* melt-quenched amorphous Ti$_{0.58}$Na$_{0.17}$B$_{0.16}$Al$_{0.09}$O$_{1.62}$: ML-r2SCAN with HSE06's shift (remark: a learned potential made the glass; this method failed a lab check) estimated optical band gap E$_g$ from the Tauc plot 4.2 eV
* Mg4SbTe3 (space group I4/mmm), (100) surface: ML-RPBE CO adsorption energy (RPBE) -0.3 eV
* 1L GaS on an Ag(111) electrode: ML-r2SCAN+rVV10 rigid work of separation 0.4 J m⁻²
* MoRu$_3$Ge$_2$ (space group Pmc2$_1$): ML-r²SCAN shear modulus 88 GPa